- Pt(001) on KCl(110) (rock salt structure): ML-r2SCAN+rVV10 with HSE06 band edges electron barrier 3.17 eV
- Li (110) on a rutile-structured MgF$_2$ (110) substrate: ML-r2SCAN+rVV10 with HSE06 band edges electron barrier 1.58 eV
- Fe (110) on a trigonal boria-structured B$_2$O$_3$ (01$\bar{1}$1) substrate: ML-r2SCAN+rVV10 with HSE06 band edges electron barrier 3.29 eV
- Ni (111) on an olivine-structured BeAl$_2$O$_4$ (101) substrate: ML-r2SCAN+rVV10 with HSE06 band edges electron barrier 4.72 eV
- Os (0001) on a cuprite-structured Cu$_2$O (111) substrate: ML-r2SCAN+rVV10 with HSE06 band edges electron barrier 1.08 eV
- Cu (111) on an antifluorite-structured Li$_2$O (111) substrate: ML-r2SCAN+rVV10 with HSE06 band edges electron barrier 5.14 eV
- Ni (001) on a scheelite-structured BaWO$_4$ (101) substrate: ML-r2SCAN+rVV10 with HSE06 band edges electron barrier 2.21 eV
- CuZn (110) on a GeO$_2$ (0001) (quartz type) substrate: ML-r2SCAN+rVV10 with HSE06 band edges electron barrier 0.50 eV
- Tl (0001) on a rock salt-structured BaO (110) substrate: ML-r2SCAN+rVV10 with HSE06 band edges electron barrier 0.67 eV
- TiAl(101) on BaWO4(001) (scheelite structure): ML-r2SCAN+rVV10 with HSE06 band edges electron barrier 1.36 eV
- Pt$_3$Sn (111) on an Al$_2$O$_3$ (11$\bar{2}$0) (corundum type) substrate: ML-r2SCAN+rVV10 with HSE06 band edges electron barrier 3.69 eV
- Cu (111) on a X2 oxyorthosilicate-structured Y$_2$SiO$_5$ ($\bar{1}$11) substrate: ML-r2SCAN+rVV10 with HSE06 band edges electron barrier 3.05 eV